Neural-network predictions for real and hypothetical materials

We ran ML-r2SCAN+rVV10 on amorphous Sr28.5Lu20.6O33.6N17.3 (remark: a learned potential made the glass) and found that its elastic modulus (E) is 66 GPa.

When amorphous Al3S7 is calculated with ML-r2SCAN+rVV10 (remark: a learned potential made the glass), the elastic modulus (E) is 29.8 GPa.

When amorphous hafnium scandium silicon oxide (Hf0.65Sc0.28Si0.07O1.86) is calculated with ML-r2SCAN+rVV10 (remark: a learned potential made the glass), the elastic modulus (E) is 141 GPa.

We ran ML-r2SCAN+rVV10 on amorphous zirconium niobium silicon zinc oxide (Zr0.4Nb0.26Si0.19Zn0.15O1.98) (remark: a learned potential made the glass) and found that its elastic modulus (E) is 98 GPa.

When amorphous Sb53Ge15Se32 is calculated with ML-r2SCAN+rVV10 (remark: a learned potential made the glass), the elastic modulus (E) is 28.5 GPa.

We ran ML-r2SCAN+rVV10 on amorphous Te-Se-In (39 at.% Se and 15 at.% In, balance Te) (remark: a learned potential made the glass) and found that its elastic modulus (E) is 21.9 GPa.

When amorphous Se-Te-As-P (11 at.% Te, 8 at.% As and 5 at.% P, balance Se) is calculated with ML-r2SCAN+rVV10 (remark: a learned potential made the glass), the elastic modulus (E) is 13.7 GPa.

When amorphous Si-doped TiO2 (24 cation % Si) is calculated with ML-r2SCAN+rVV10 (remark: a learned potential made the glass), the elastic modulus (E) is 99 GPa.

When amorphous Al21.9Si13.3La7.7O28.5N28.5 is calculated with ML-r2SCAN+rVV10 (remark: a learned potential made the glass), the elastic modulus (E) is 147 GPa.

We ran ML-r2SCAN+rVV10 on amorphous aluminum titanium silicon oxide (Al0.55Ti0.37Si0.08O1.725) (remark: a learned potential made the glass) and found that its elastic modulus (E) is 136 GPa.

We ran ML-r2SCAN+rVV10 on amorphous titanium hafnium phosphorus oxide (Ti0.7Hf0.25P0.05O2.025) (remark: a learned potential made the glass) and found that its elastic modulus (E) is 123 GPa.

We ran ML-r2SCAN+rVV10 on amorphous silicon yttrium aluminum oxide (Si0.56Y0.23Al0.21O1.78) (remark: a learned potential made the glass) and found that its elastic modulus (E) is 86 GPa.

When amorphous C92B3N5 at 3.268 g/cm³ is calculated with ML-r2SCAN+rVV10 (remark: a learned potential made the glass), the elastic modulus (E) is 723 GPa.

When amorphous Zr60Ga13Se27 is calculated with ML-r2SCAN+rVV10 (remark: a learned potential made the glass), the elastic modulus (E) is 95 GPa.

We ran ML-r2SCAN+rVV10 on amorphous Ga51Ge31Te18 (remark: a learned potential made the glass) and found that its elastic modulus (E) is 68 GPa.

When amorphous silicon zinc tungsten gallium oxide (Si0.34Zn0.29W0.22Ga0.15O1.855) is calculated with ML-r2SCAN+rVV10 (remark: a learned potential made the glass), the elastic modulus (E) is 55 GPa.

We ran ML-r2SCAN+rVV10 on amorphous Te-Sb-Si-In (28 at.% Sb, 12 at.% Si and 10 at.% In, balance Te) (remark: a learned potential made the glass) and found that its elastic modulus (E) is 22.7 GPa.

We ran ML-r2SCAN+rVV10 on amorphous zirconium yttrium phosphorus oxide (Zr0.62Y0.31P0.07O1.88) (remark: a learned potential made the glass) and found that its elastic modulus (E) is 125 GPa.

We ran ML-r2SCAN+rVV10 on amorphous Te21Se79 (remark: a learned potential made the glass) and found that its elastic modulus (E) is 13.7 GPa.

When amorphous Al-Mg-O (cation ratio Al:Mg = 84:16) is calculated with ML-r2SCAN+rVV10 (remark: a learned potential made the glass), the elastic modulus (E) is 150 GPa.

We ran ML-r2SCAN on amorphous Ta-Co-Nb (26 at.% Co and 7 at.% Nb, balance Ta) (remark: a learned potential made the glass; the modulus is about 15% above a fully relaxed glass's) and found that its elastic modulus (E) is 143 GPa.

We ran ML-r2SCAN+rVV10 on amorphous zirconium tantalum hafnium oxide (Zr0.72Ta0.16Hf0.12O2.08) (remark: a learned potential made the glass) and found that its elastic modulus (E) is 134 GPa.

We ran ML-r2SCAN+rVV10 on amorphous S-Ag-Ge-Si (25 at.% Ag, 13 at.% Ge and 7 at.% Si, balance S) (remark: a learned potential made the glass) and found that its elastic modulus (E) is 33.4 GPa.

When amorphous Pb-As-S (13 at.% As and 12 at.% S, balance Pb) is calculated with ML-r2SCAN+rVV10 (remark: a learned potential made the glass), the elastic modulus (E) is 26.9 GPa.

When amorphous Mo-B-Al (41 at.% B and 17 at.% Al, balance Mo) is calculated with ML-r2SCAN (remark: a learned potential made the glass; the modulus is about 15% above a fully relaxed glass's), the elastic modulus (E) is 241 GPa.

When amorphous zinc aluminum indium oxide (Zn0.55Al0.4In0.05O1.225) is calculated with ML-r2SCAN+rVV10 (remark: a learned potential made the glass), the elastic modulus (E) is 107 GPa.

When amorphous zirconium hafnium aluminum silicon oxide (Zr0.41Hf0.36Al0.18Si0.05O1.91) is calculated with ML-r2SCAN+rVV10 (remark: a learned potential made the glass), the elastic modulus (E) is 140 GPa.

When amorphous Hf63Cu37 oxide is calculated with ML-r2SCAN+rVV10 (remark: a learned potential made the glass), the elastic modulus (E) is 127 GPa.

When amorphous Ir87Si13 oxynitride with 48% N is calculated with ML-r2SCAN+rVV10 (remark: a learned potential made the glass), the elastic modulus (E) is 121 GPa.

When amorphous silicon boron titanium oxide (Si0.48B0.45Ti0.07O1.775) is calculated with ML-r2SCAN+rVV10 (remark: a learned potential made the glass), the elastic modulus (E) is 42.7 GPa.

When amorphous (Si0.71Ge0.15Zr0.14)O2 is calculated with ML-r2SCAN+rVV10 (remark: a learned potential made the glass), the elastic modulus (E) is 63 GPa.

We ran ML-r2SCAN+rVV10 on amorphous yttrium hafnium aluminum oxide (Y0.4Hf0.39Al0.21O1.695) (remark: a learned potential made the glass) and found that its elastic modulus (E) is 132 GPa.